Predictions of a model fitted to DFT

Calculations on CaAl2Si2 (space group P-3m1) with ML-r²SCAN yield a predicted band gap of 0.00 eV. With ML-r²SCAN, we obtain for Nb₁₂Ti₅HfSr₉O₅₁(0 1 1) surface (space group Pc) an O adsorption energy (r2SCAN) of 2.29 eV. With ML-HSE06 + spin-orbit coupling, we obtain for In0.5Ga0.5As0.625P0.375/In0.1875Al0.8125As0.625Sb0.375 on InP(001) (remark: this method failed a lab check) an electron barrier from In₀.₅Ga₀.₅As₀.₆₂₅P₀.₃₇₅ into In₀.₁₈₇₅Al₀.₈₁₂₅As₀.₆₂₅Sb₀.₃₇₅ of 0.76 eV. With ML-r2SCAN+rVV10, we obtain for amorphous As40Ge34Te26 (remark: a learned potential made the glass) an E_form of 0.10 eV per atom.